Machine-learning estimates for real and hypothetical materials

## amorphous Fe₄₆Co₃₅P₁₉ (at.%)
ML-r2SCAN results
remark: a learned potential made the glass; the modulus is about 15% above a fully relaxed glass's
Young's modulus: 157 GPa

## Cu₃Au(111)/ML Bi₂Se₃ junction
ML-r²SCAN+rVV10 results
unrelaxed work of separation: 0.93 J/m²

## amorphous Bi₄₁Ge₂₆S₃₃ (at.%)
ML-r²SCAN with HSE06's shift results
remark: a learned potential made the glass; this method failed a lab check
predicted Tauc gap: 0.68 eV

## Ca₈Sn₂Ge₃Pb₃(212) slab (P4/mmm, No. 123)
an ML model of the study of adsorption in HSE06+D4 (starting from r²SCAN's structures) results
adsorption energy of CO by HSE06+D4: -0.89 eV

## Ba₂Sc₂Se₅ (Pnma, No. 62), temperature: 300
ML-r²SCAN+rVV10 results
mean lattice thermal conductivity with one isotope of each element at 300 K by the Boltzmann equation in r2SCAN: 1.30 W/(m K)

## Se₇H₆TlFO₃ (P-1, No. 2)
ML-r²SCAN+rVV10 results
remark: without LO-TO splitting
highest zone-center phonon: 3700 cm-1

## Fm-3m LiBr(110) on I4/mmm Ba2ZnN2(001)
ML-r²SCAN+rVV10 results
remark: this method failed a lab check
work of separation: 0.58 J/m²

## LiZrTiTaC2S2 (R3m)
ML-r2SCAN results
bulk modulus: 136 GPa

## TiMn3Zn4P8O24 (P21/m), at 300 K
ML-r²SCAN+U results
isotopically pure lattice thermal conductivity: 2.16 W/(m K)

## amorphous Cu2La2O5 on monolayer WSe2
ML-r²SCAN with hybrid band edges results
remark: a learned potential made the glass; this method failed a lab check
electron barrier: 2.03 eV

## ThIrSb(110) slab (F-43m, No. 216), from the bulk band edges
ML-HSE06 results
ionization potential: 3.83 eV

## AlAs(100) grown on cubic PbTiO₃(110)
ML-r²SCAN+rVV10 results
remark: this method failed a lab check
work of separation: 1.77 J/m²

## Sc5AsSe4 (R-3m)
ML-r2SCAN results
bulk modulus: 88 GPa

## Ba2SrMg6Bi2As4 (P-3m1), Sr on Mg's site, in the growth that favours it most
ML-r²SCAN+rVV10 with HSE06 band edges results
remark: further charges may be stable
formation energy with Fermi level in mid gap: 0.86 eV

## ordered ZnSe₀.₈S₀.₂(101) slab (I-4m2, No. 119)
ML-r2SCAN results
surface energy: 0.52 J/m2

## NiAl(110)/ML WSe₂ junction
ML-r²SCAN+rVV10 results
unrelaxed work of separation: 0.57 J/m²

## RbScGeSe₃(-111) slab (P-1, No. 2)
ML-r2SCAN results
adsorption energy of N by r2SCAN: 1.44 eV

## FeMn9Pt2 (P4/mmm)
ML-r2SCAN results
plasma frequency: 3.30 eV

## Rb₂Mo₃O₁₀(110) slab (C2/c, No. 15)
ML-r2SCAN results
ionization potential: 7.13 eV

## Ni3B on Ge(111)
ML-r²SCAN with HSE06 band edges results
remark: this method failed a lab check
electron barrier: 0.62 eV

## BaCuBe₂S₄ (Cmcm, No. 63)
ML-r2SCAN results
bulk modulus: 64 GPa

## amorphous Si85Hf10B5 oxynitride with 60% N
ML-r2SCAN results
remark: a learned potential made the glass
static dielectric constant: 7.8

## BiB2O4(OH) (P31)
ML-HSE06 results
electronic permittivity: 3.75

## 4H-SiC covered by amorphous Ac₀.₈Zr₀.₂O₁.₆
ML-r²SCAN with hybrid band edges results
remark: a learned potential made the glass; this method failed a lab check
electron barrier: 0.04 eV